Learned estimates of DFT results (not calculations).

[ML-r2SCAN+rVV10] Pt(001) on top of Ta-terminated Ta2N(10−11) (ε-Fe2N type) (remark: this method failed a lab check): Young contact angle θY = 2 deg